The (101̄) surface plane of LiBS₃ (#14) was studied in an ML model of the study of adsorption in HSE06 (starting from r²SCAN's structures), where its adsorption energy of H by HSE06 equals 0.80 eV.

Within ML-DFT-r2SCAN, NbNiRhPt (#119) is found to have a shear modulus of 109 GPa.

A dilute Ru solute in Hf (#194) was studied in ML-DFT-r2SCAN, where its heat of solution from its element equals 0.50 eV.

a PdRu gate on a-HfSiO₄, with 7 O/nm² at the interface was studied in ML-DFT-r2SCAN (remark: a learned potential made the glass; this method failed a lab check), where its effective work function equals 6.16 eV.

The (130) surface plane of Ni₄SnGeO₈ (#71) (from the bulk band edges) was studied in ML-DFT-HSE06, where its ionization potential equals 6.79 eV.

Within ML-DFT-r2SCAN, SnSbF5 (Cc) is found to have a static permittivity of 15.4.

The (131) surface plane of La₂Pd₃ (#64) was studied in ML-DFT-r2SCAN, where its surface energy equals 1.02 J/m².

the NbGe₂/Ga₂AsP (001) interface was studied in ML-DFT-r2SCAN, where its interface energy equals 1.14 J/m².

Tl in Ta at 800 K was studied in ML-DFT-r2SCAN, where its free energy of segregation to grain boundaries equals -0.51 eV.

Within ML-r²SCAN+rVV10, the 1T-TaSe₂/Bi₂Se₃ monolayer junction is found to have a unrelaxed work of separation of 0.26 J/m².

Within ML-r²SCAN+rVV10, LiTi5Te10 (P-1) is found to have an energy of formation of -0.87 eV per atom.

Pt₃Sn (111)/baddeleyite-type ZrO₂ (1̄11) was studied in ML-r²SCAN+rVV10 with HSE06 band edges, where its electron barrier equals 2.02 eV.